Machine-learning estimates for known or invented materials (not first-principles results).

ML-DD-r2SCANH with spin-orbit coupling run on Sc3BiS6 in Pnma finished: predicted band gap = 2.43 eV
ML-HSE06 run on Zn7Eu2P4Se4S16 in C2 finished: predicted band gap = 1.18 eV
ML-HSE06 run on MgMn2Fe2As4O16 in P1 finished: predicted band gap = 1.94 eV
ML-HSE06 run on BaGe3 in P21/c finished: predicted band gap = 0.32 eV
an ML model of an optimally tuned hybrid with spin-orbit coupling run on CrLi2O4 in R-3 finished: predicted band gap = 5.95 eV
ML-HSE06 run on Al3YLa2 in Cmmm finished: predicted band gap = 0.00 eV
ML-HSE06 run on GaI3 in P21/c finished: predicted band gap = 3.18 eV
ML-HSE06 run on MoSn11Sr4O16 in Ccc2 finished: predicted band gap = 1.49 eV